Estimated by a model fitted to DFT

{"compound": "m-hafnium oxide", "system": "tungsten replacing hafnium adjacent to vanadium in an interstitial position", "method": "ML-predicted hybrid DFT (HSE06)", "E_bind for W_Hf^- + vanadium_i^0 → (W_Hf-vanadium_i)^- (isolated defects minus complex) [eV]": 1.18}
{"compound": "β-Ga2O3", "system": "Mg_Ga-Te_O complex", "method": "estimated HSE06", "binding energy for Mg_Ga(-1) + Te_O(+4) → Mg_Ga–Te_O(+3) [eV]": 2.2}
{"compound": "HfZrO4", "space_group": "Pc", "system": "vacant Zr site directly beside the Mg_Hf substitutional defect, an ordered alloy", "method": "ML-estimated HSE06", "binding energy at E_F = mid-gap [eV]": -0.91}
{"compound": "4H-SiC", "system": "nearest-neighbor pair of a vacant Si site and a Re atom occupying a Si site", "method": "estimated HSE06", "charge-conserving binding energy for Re_Si(+2) + v_Si(0) → Re_Si–v_Si(+2) [eV]": 1.2}
{"compound": "zinc-blende GaAs", "system": "Ti_Ga substitutional defect immediately neighbouring a single In atom replacing Ga", "method": "ML-HSE06", "binding energy for In_Ga(0) + Ti_Ga(0) → In_Ga–Ti_Ga(0) [eV]": 0.02}
{"compound": "monoclinic ZrO2", "space_group": "P21/c", "system": "Al_Zr-In_Zr pair", "method": "ML-estimated HSE06", "energy lowering upon pairing, Al_Zr(+1) + In_Zr(0) → Al_Zr–In_Zr(+1) [eV]": 1.46}
{"compound": "α-quartz SiO2", "system": "Lu at a Si site paired with a Na interstitial", "method": "ML-estimated HSE06", "binding energy with pair and constituents neutral [eV]": 6.89}
{"compound": "wurtzite ZnO", "space_group": "P63mc", "system": "first-neighbour pair formed by a single Te atom replacing O and Li at an interstitial site", "method": "ML-estimated HSE06", "fixed-charge binding energy for Te_O(0) + Li_i(+1) → Te_O–Li_i(+1) [eV]": 0.27}
{"compound": "rock-salt MgO", "system": "Ge_Mg-V_Mg pair", "method": "surrogate HSE06", "binding energy (Fermi level at mid-gap) [eV]": 2}
{"compound": "wurtzite GaN", "system": "vacancy of N next to interstitial Cr", "method": "ML-predicted HSE06", "binding energy of the +3 complex [eV]": -0.05}
{"compound": "quartz-type GeO2", "system": "Se_O substitutional defect directly beside substitutional Sc on the Ge site", "method": "ML-HSE06", "binding energy at E_F = mid-gap [eV]": 0.4}
{"compound": "bixbyite In2O3", "system": "S_O-Y_In pair", "method": "estimated HSE06", "binding energy of the neutral pair [eV]": -0.21}
{"compound": "w-AlN", "system": "P_N-V_Al pair", "method": "ML-predicted HSE06", "pair binding energy (P_N(0) + v_Al(-3) → P_N–v_Al(-3)) [eV]": 1.14}
{"compound": "silicon", "system": "complex of a Cl interstitial and a Ni atom at an interstitial site", "method": "ML-predicted HSE06", "binding energy (positive if they attract) (Fermi level at mid-gap) [eV]": 0.27}
{"compound": "zinc-blende InP", "space_group": "F-43m", "system": "vacancy on the In sublattice paired with Sr at a site normally held by In at nearest-neighbour distance", "method": "estimated HSE06", "binding energy for all-neutral constituents [eV]": 1.38}
{"compound": "rutile SnO2", "system": "nearest-neighbour pair of Ti substituting for Sn and the In-on-Sn substitution", "method": "estimated HSE06", "pair binding energy at total charge -1 [eV]": 0.15}
{"compound": "cubic BN", "system": "Hf_B-Y_B complex", "method": "estimated HSE06", "binding energy associated with Hf_B(+1) + Y_B(+1) → Hf_B–Y_B(+2) [eV]": 0.19}
{"compound": "α-Al2O3", "system": "In_Al-La_Al pair", "method": "surrogate HSE06", "fixed-charge binding energy (q = +1) [eV]": 0.24}
{"compound": "bixbyite Y2O3", "system": "complex of I substituting for O and the Te-on-O substitution at nearest-neighbour separation", "method": "ML-predicted HSE06", "binding energy (positive if they attract) (between neutral defects) [eV]": 0.67}
{"compound": "zircon-type HfSiO4", "system": "Y_Hf-Zn_Hf pair", "method": "surrogate HSE06", "fixed-charge binding energy (q = 0) [eV]": 0.69}
{"compound": "wurtzite BeO", "system": "Br atom occupying an O site next to Sc in place of one Be atom", "method": "ML-estimated HSE06", "binding energy (positive if they attract) (Br_O(-1) + Sc_Be(-1) → Br_O–Sc_Be(-2)) [eV]": 1.38}
{"compound": "2H-WS2", "system": "Cl atom occupying a S site next to Ti replacing a W atom", "method": "estimated HSE06", "neutral binding energy [eV]": 2.04}
{"compound": "crystalline InGaZnO4, with Ga and Zn ordered in rows", "system": "nearest-neighbour configuration of P occupying one In site and one Al atom in place of a host In atom", "method": "surrogate HSE06", "binding energy of the complex formed via Al_In(0) + P_In(+2) → Al_In–P_In(+2) [eV]": 0.25}
{"compound": "alpha-SnO", "space_group": "P4/nmm", "system": "defect pair of an Y substitutional on Sn and vanadium at an interstitial site", "method": "ML-predicted HSE", "binding energy (positive if they attract) (Y_Sn(+1) + vanadium_i(+1) → Y_Sn–vanadium_i(+2)) [eV]": -0.01}
{"compound": "Si2N2O", "space_group": "Cmc21", "system": "V_Si defect directly beside a single W atom replacing Si", "method": "surrogate HSE06", "binding energy (positive if they attract) (W_Si(0) + v_Si(-3) → W_Si–v_Si(-3)) [eV]": 2.13}
{"compound": "bulk 2H-MoS2", "system": "complex of a La_Mo substitution and Sn at a Mo site", "method": "estimated HSE06", "binding energy of the complex formed via La_Mo(0) + Sn_Mo(0) → La_Mo–Sn_Mo(0) [eV]": 0.73}
{"compound": "diamond-cubic Ge", "space_group": "Fd-3m", "system": "vacancy of Ge next to interstitial Fe", "method": "surrogate HSE06", "neutral binding energy [eV]": 1.96}
{"compound": "anatase TiO2", "space_group": "I41/amd", "system": "Al on Ti's site next to interstitial Cl", "method": "ML-HSE06", "binding energy (positive if they attract) (between neutral defects) [eV]": 2.47}
{"compound": "zinc-blende AlAs", "space_group": "F-43m", "system": "Mg occupying one Al site next to a vacancy left by a missing As atom", "method": "surrogate HSE06", "binding energy with the Fermi level at the conduction band's bottom [eV]": 0.3}